Surrogate-model predictions

According to ML-predicted HSE06, O$_{i}$-La$_{Zr}$ in monoclinic ordered Hf$_{0.5}$Zr$_{0.5}$O$_{2}$ in #7 (an ordered alloy) (remark: shallow levels aren't counted) has a (2+/1+) thermodynamic transition level above the valence band edge of 0.65 eV.
At the ML-predicted HSE06 level, Cd on Al's site next to Li on Al's site in α-Al2O3 in R-3c (remark: shallow levels aren't counted) shows a (1+/0) thermodynamic transition level above the valence band edge of 0.65 eV.
According to ML-estimated HSE06, Sn$_{Ga}$-N$_{O}$ in beta-Ga$_{2}$O$_{3}$ (remark: shallow levels aren't counted) has a (2+/1+) thermodynamic transition level above the valence band edge of 1.1 eV.
According to estimated HSE06, C$_{Al}$-As$_{N}$ in wurtzite AlN (remark: shallow levels aren't counted) has a (4+/3+) thermodynamic transition level above the valence band edge of 0.25 eV.
According to surrogate HSE06, K$_{i}$-Fe$_{i}$ in diamond cubic Si in #227 (remark: shallow levels aren't counted) has a (2+/1+) thermodynamic transition level above the valence band edge of 0.35 eV.
According to ML-HSE06, N$_{i}$-Si$_{O}$ in baddeleyite-type HfO$_{2}$ (remark: shallow levels aren't counted) has a (3+/1+) thermodynamic transition level above the valence band edge of 2.78 eV.
According to ML-predicted HSE06, Cu on Si's site next to interstitial Cu in alpha-quartz SiO2 in P3221 (remark: shallow levels aren't counted) has a (1+/0) thermodynamic transition level above the valence band edge of 1.91 eV.
According to ML-HSE06, Sc$_{Zr}$-S$_{O}$ in monoclinic ZrO$_{2}$ (remark: shallow levels aren't counted) has a (1+/1-) thermodynamic transition level above the valence band edge of 2.25 eV.
At the estimated HSE06 level, C$_{i}$-Sn$_{Ga}$ in wurtzite GaN (remark: shallow levels aren't counted) shows a (2+/1+) thermodynamic transition level above the valence band edge of 1.29 eV.
According to estimated HSE06, Mn$_{i}$-Sb$_{C}$ in 4H-SiC (remark: shallow levels aren't counted) has a (2+/1+) thermodynamic transition level above the valence band edge of 1.69 eV.
At the ML-HSE06 level, Al on Si's site next to interstitial Be in β-Si3N4 in P63/m (remark: shallow levels aren't counted) shows a (1+/1-) thermodynamic transition level above the valence band edge of 4.09 eV.
At the estimated HSE06 level, P on O's site next to interstitial H in bixbyite In2O3 in Ia-3 (remark: shallow levels aren't counted) shows a (2+/0) thermodynamic transition level above the valence band edge of 1.67 eV.
According to surrogate HSE06, B on Ga's site next to interstitial Cl in zinc-blende GaAs in F-43m (remark: shallow levels aren't counted) has a (1+/0) thermodynamic transition level above the valence band edge of 0.71 eV.